crystal	symmetry	system	theory	remark	(0/-) defect level above the top of the valence band [eV]
NaCa3RuO6	R-3c	gold-on-oxygen substitution	ML-r2SCAN with HSE06 band edges	further charges may be stable	2.14
Cu2WS4	I-42m	holmium-on-tungsten substitution	ML-DD-RSH-CAM	further charges may be stable; 4f levels left out	1.34
ordered Mg0.5Zn0.5O	Pmc2_1	nickel-on-zinc substitution	ML-r2SCAN with HSE06 band edges	further charges may be stable	4.13
La2ZnPtO6	P2_1/c	fluorine-on-oxygen substitution	ML-DD-RSH-CAM	further charges may be stable	3.04
Mg2CdSe3	C2/m	Mg vacancy	ML-HSE06 hybrid DFT	further charges may be stable	0.27
Li2Fe3O5	Cmcm	oxygen monovacancy	ML-r2SCAN with HSE06 band edges	further charges may be stable	1.62
Mg4O3S	Pmn21	S vacancy	ML-DD-RSH-CAM	further charges may be stable	6.00
BaNi(CO3)Bi2	P6_3/m	nitrogen-on-oxygen substitution	ML-r2SCAN with HSE06 band edges	further charges may be stable	0.42
BaY2Si2O7F2	P-1	N on O's site	ML-r2SCAN with HSE06 band edges	further charges may be stable	2.45
Al2GeSe	I-42d	cobalt-on-aluminum substitution	ML-r2SCAN with HSE06 band edges	further charges may be stable	0.95
BN	P63/mmc	Sn on B's site	ML-PBE0	further charges may be stable	3.60
As2S3	P-1	tin-on-arsenic substitution	ML-r2SCAN+rVV10 with HSE06 band edges	further charges may be stable	0.91
CaSc2Si3O10	P2_1/m	aluminum-on-calcium substitution	ML-HSE06 hybrid DFT	further charges may be stable	5.74
TiSn7O16	Immm	chlorine-on-oxygen substitution	ML-HSE06 hybrid DFT	further charges may be stable	3.75
NaZnP3O9	Pnma	zinc-on-sodium antisite defect	ML-r2SCAN with HSE06 band edges	further charges may be stable	5.55
CaIn2O4	Fd-3m	Ni on In's site	ML-r2SCAN with HSE06 band edges	further charges may be stable	2.28